Estimates, from a fitted model

The ML-estimated band gap of KTa3(GaO3)4 (room temperature) is 3.71 electronvolts.

The ML-estimated lattice component of the thermal conductivity of MgTi(FeSb)2 (room temperature) is 5.7 W/(m K).